Estimates, from a fitted model

For each compound: ML-estimated unit-cell parameter a [angstroms]; ML-estimated Debye temperature Θ_D [K]
TmPdSn (F-43m, No. 216) | 7.3 260
Zn₄NaSbO₇ (P6₃mc, No. 186) | 5.44 430
H₄MoIn₂O₃ (P3₂21, No. 154) | 7.9 240
Zr₂VAl₂.₄Ga₀.₆ (P6₃/mmc, No. 194) | 5.97 450
LiGe2 (I41/amd) | 5.69 310
DyGe2Au2 (I4/mmm) | 4.25 210
ErGe₂Os₂ (I4/mmm, No. 139) | 4.08 260
TbGaGe (I41md) | 4.18 320
BaCrRu₀.₀₅Fe₀.₉₅As₂ (I4/mmm, No. 139) | 4.01 260
Zr₂Al₂O₇ (Fd-3m, No. 227) | 9.5 720
Mn3Ru (Pm-3m) | 3.82 410
ErAl4Pt2 (I4/mmm) | 7.4 350
Sr₂H₃N₀.₉₅S₀.₀₅O₆ (P-62m, No. 189) | 7.0 350
La3Pd20Si6 (Fm-3m) | 9.3 270
ZrB₃ (I4/mmm, No. 139) | 3.56 910
Ta₄BaO₁₁ (R3, No. 146) | 6.5 310
Na2RbPdF5 (P4/mbm) | 7.4 300
FePbBrO2 (I4/mmm) | 4.22 210
Cs₂WO₀.₇Cl₅.₃ (Fm-3m, No. 225) | 10.8 140
Ba₂FeO₃F (I4/mmm, No. 139) | 4.15 330
Hg₂PtI₆ (P4/mnc, No. 128) | 7.0 100
Ca₀.₈Ba₀.₂Co₁.₈₆As₂ (I4/mmm, No. 139) | 3.95 280
Lu₃Sb₅O₁₂ (I-43m, No. 217) | 11.1 300
DyMnCo₄ (F-43m, No. 216) | 7.1 320
Ni₀.₃Co₁.₇B (I4/mcm, No. 140) | 6.12 560
Se₀.₈O₀.₂LuTiVZr (Im-3m, No. 229) | 4.64 260
Sr₃CeRhO₆ (R-3c, No. 167) | 9.5 390
Tm₃Sn₄Ir₂₉B₁₀ (P4/nmm, No. 129) | 8.5 300
CeGePt₂ (P6₂22, No. 180) | 5.11 200
BaGaBS₃As₂ (P-6, No. 174) | 8.6 250
SiMnNi₂ (Pm-3m, No. 221) | 5.46 350
YCu0.2PbAu0.8 (F-43m) | 6.7 220